Neural-network predictions for materials that may not exist (not first-principles results).

| crystal | method | interfacial energy [J/m^2] |
|---|---|---|
| Pd2Ga on SiGe(001) | ML-DFT (r2SCAN) | 0.51 |
| ErSb/BP(001) | ML-DFT (r2SCAN) | 1.09 |
| CuTe/GaN(0001) | ML-DFT (r2SCAN) | 1.49 |
| Ti3Cu4/4H-SiC(0001) | ML-DFT (r2SCAN) | 1.10 |
| Ni3B on InP(110) | ML-DFT (r2SCAN) | 0.78 |
| V2AlC on AlN(0001) | ML-DFT (r2SCAN) | 1.77 |
| WC/Si(001), with Te segregation | ML-DFT (r2SCAN) | 2.40 |
| HfNi2Ga/diamond(110) | ML-DFT (r2SCAN) | 3.71 |
| ScNi2 on Si(110), with segregated Hf | ML-DFT (r2SCAN) | -0.37 |
| ScIn3/AlP(110) | ML-DFT (r2SCAN) | 0.61 |
| TiSb/BeTe(001) | ML-DFT (r2SCAN) | 0.73 |
| TaPt3/Ge(001) | ML-DFT (r2SCAN) | 0.76 |